Estimated by a model fitted to DFT

m-HfO2, C_O-Li_Hf pair by ML-predicted HSE06 -> charge-conserving binding energy for C_O(+2) + Li_Hf(-3) → C_O–Li_Hf(-1) 2.97 eV
SiC, Mg in interstitial configuration in charge state +2, 4H by estimated r2SCAN -> migration energy 2.39 eV
Al2O3 [C2/m], +1 state of I atom at an interstitial site, θ-phase by estimated HSE06 -> hopping barrier for long-range diffusion 0.42 eV